Surrogate-model predictions

surrogate r2SCAN+rVV10 run on R-3m RbHoS2(10-14) on P-3m1 MgCl2(0001) finished: work per unit area to separate the interface into two free surfaces = 0.22 J/m²
surrogate r2SCAN+rVV10 run on P-3m1 ZrTe2(0001) on Fm-3m Li2S(110) (remark: this method failed a lab check: work of separation) finished: work per unit area to separate the interface into two free surfaces = 0.27 J/m²
surrogate r2SCAN+rVV10 run on Sr2SnS4(100) [Ama2] on AgLaOS(102) [P4/nmm] finished: work per unit area to separate the interface into two free surfaces = 0.74 J/m²
surrogate r2SCAN+rVV10 run on Mo(110) on Y2Si2O7(111) (thortveitite structure) (remark: this method failed a lab check: a work of adhesion's change between two substrates) finished: reversible work per unit area to separate the interface into two free surfaces = 1.23 J/m²
surrogate r2SCAN+rVV10 run on AlTi4N3(0001) [P6_3/mmc] on Rh(111) [Fm-3m] finished: work per unit area to separate the interface into two free surfaces = 6.23 J/m²
surrogate r2SCAN+rVV10 run on SrHg(111) [Pm-3m] on PdCoO2(01-12) [R-3m] finished: work per unit area to separate the interface into two free surfaces = 2.09 J/m²
surrogate r2SCAN+rVV10 run on I4/mmm Sr4P2O(101) on Fd-3m C(111) finished: work per unit area to separate the interface into two free surfaces = 1.78 J/m²
surrogate r2SCAN+rVV10 run on YZn(100) [Pm-3m] on CaNb2O4(010) [Pbcm] (remark: this method failed a lab check: work of separation) finished: work per unit area to separate the interface into two free surfaces = 1.17 J/m²